These calculated values have been blurred a little, so none is exact

polar orthorhombic HfO$_{2}$ in Pca2$_{1}$, No. 29, Zr interstitial migration, doubly positive, unpaired electrons: 2; approximate DFT (r2SCAN) (remark: The search reached its limit of time before it had tried every likely hop, so a lower path is likelier than usual; r2SCAN's barrier changed by +0.51 eV from the smaller supercell to the larger, so it may not be converged in the cell's size; If the spin changes on the way, to 0 unpaired electrons, the barrier in r2SCAN could be as low as 2.00 eV; If the spin changes on the way, to 0 unpaired electrons, the barrier in HSE06 could be as low as 2.05 eV); E$_{m}$ in the (0 1 0) plane 2.83 eV
α-quartz SiO$_{2}$, nearest-neighbor $\mathrm{Sn_{Si}}$–$\mathrm{P_{Si}}$ pair; approximate hybrid DFT (HSE06); (+1/0) donor level above the valence band 4.62 eV
anatase TiO$_{2}$ in I4$_{1}$/amd, No. 141, As interstitial migration, net charge +5; approximate hybrid DFT (HSE06); E$_{m}$ (3D) 1.91 eV
beta-Ga$_{2}$O$_{3}$, nearest-neighbor $\mathrm{Cl_{O}}$–$\mathrm{Ca_{Ga}}$ pair; approximate hybrid DFT (HSE06); (+2/+1) double donor level above the valence band 0.84 eV